ML estimates for materials that may not exist (not first-principles results).

With ML-r2SCAN+D3, we obtain for amorphous Ge44Sb23Te33 (remark: a learned potential made the glass) a per-atom formation energy of 0.06 eV per atom.
With ML-r2SCAN+U, we obtain for BaCo₃F₈ in C222 (at 300 K) an isotopically pure κph of 1.62 W/m-K.
With ML-r2SCAN with HSE06's shift, we obtain for non-crystalline S₀.₄Sb₀.₂₈Ge₀.₂₄Ga₀.₀₈ (remark: a learned potential made the glass; this method failed a lab check) an estimated optical band gap (Tauc) of 0.62 eV.
Calculations on the (010) face of Li₂MgSiSe₂S₂ in Pmn2₁ with ML-r2SCAN+rVV10 yield an ionization potential of 5.88 eV.
With ML-r2SCAN, we obtain for Ca2RuO4 in P21/c a modulus of rigidity of 48.2 GPa.
Calculations on Hf₄Pd₃Pt in Pm with ML-r2SCAN yield a formation energy per atom of -0.82 eV per atom.
With ML-HSEsol, we obtain for Zr₈Ir₅Ag₃Sn₆Ga₂ in I-43m an estimated energy band gap of 0.75 eV.
With ML-r2SCAN+rVV10 with HSE06 band edges, we obtain for TaB (001) (Cmcm) on UO₃ (110) (Pm-3m), lattice match 2 (remark: this method failed a lab check) an n-type Schottky barrier of 0.41 eV.